Estimates, from a fitted model

Columns: ML-estimated refractive index; ML-estimated characteristic Debye temperature [K]
Pb₀.₉Cd₀.₁F₂ 1.8 210
Er5As2S10Cl (C2/m) 2.6 264
Li2K4WO6 (Pbca) 1.7 302
arsenic trifluoride (AsF₃) 1.5 186
Co₂(WSe₄)₃ 3.5 179
CuH8N2F4 1.5 389
Cs₀.₅Rb₁.₅CuCl₄ (Pnma) 1.7 154
K₅Pr₃WO₁₀ 1.9 305
V₄Ni₃Se₃O₂₂ 2.0 439
Li₂PdCl₆ 2.1 226
KLaHI₃O₁₀ 1.9 240
Nd₂Tc₂O₇ 2.5 454
O3PbZn 2.4 313
Eu₃Tl₅O₁₀ 2.4 235
HgS₄Tm₂ 2.5 209
Sc₂Te₂.₄O₀.₆ 3.7 237